At the ML-r2SCAN+rVV10 level, a neutral missing Cu atom in tetragonal BiCu₁₆B₁₅Se₃₂ in I4̄, no. 82 (Cu-rich) shows a formation enthalpy of -0.2 eV.
According to ML-r2SCAN, a neutral missing Fe atom in triclinic Fe₃Co₄Ge in P1, no. 1 (Fe-rich) has a formation enthalpy of 1.4 eV.
At the ML-r2SCAN+rVV10 level, a neutral C vacancy in Sc2InC in P63/mmc (C-rich) shows a formation enthalpy of 2.2 eV.
According to ML-r2SCAN, a neutral Ti vacancy in Bi2Ti3O9 in P21/m (Ti-rich) has a formation enthalpy of 12.5 eV.
At the ML-r2SCAN level, a neutral missing O atom in rhombohedral Y₃IrO₆ in R3̄, no. 148 (O-rich) shows a formation enthalpy of 4.5 eV.
According to ML-r2SCAN, a neutral missing Ta atom in monoclinic MgTa₂(V₂O₇)₃ in P2₁/c, no. 14 (Ta-rich) has a formation enthalpy of 15.3 eV.
According to ML-r2SCAN, a neutral missing O atom in tetragonal Sr₃Sc₂O₅Br₂ in I4/mmm, no. 139 (O-rich) has a formation enthalpy of 6.6 eV.
At the ML-r2SCAN level, a neutral missing O atom in tetragonal Zn₂VO₄ in P4₁22, no. 91 (O-rich) shows a formation enthalpy of 4.2 eV.
At the ML-r2SCAN level, a neutral missing Au atom in tetragonal LaAuO in P4/nmm, no. 129 (Au-rich) shows a formation enthalpy of 0.5 eV.
According to ML-r2SCAN, a neutral missing Ga atom in monoclinic Hf₁₀Ga₃Si₇As₆Pd₃ in C2/m, no. 12 (Ga-rich) has a formation enthalpy of 1.3 eV.
At the ML-r2SCAN level, a neutral missing Fe atom in orthorhombic La₄FeTe₃ in Cmmm, no. 65 (Fe-rich) shows a formation enthalpy of 0.3 eV.
According to ML-r2SCAN, a neutral missing O atom in orthorhombic Sc₃PbO₂ in Immm, no. 71 (O-rich) has a formation enthalpy of 6.1 eV.
At the ML-r2SCAN level, a neutral Ir vacancy in IrSn4 in I41/acd (Ir-rich) shows a formation enthalpy of 2.3 eV.
At the ML-r2SCAN level, a neutral S vacancy in Ag5SbS4 in Cmc21 (S-rich) shows a formation enthalpy of 1.3 eV.
According to ML-r2SCAN, a neutral missing Ga atom in rhombohedral GaMo₄Se₈ (Ga-rich) has a formation enthalpy of 2.4 eV.
At the ML-r2SCAN+rVV10 level, a neutral missing C atom in hexagonal Hf₃Al₃C₅ in P6₃/mmc, no. 194 (C-rich) shows a formation enthalpy of 2.6 eV.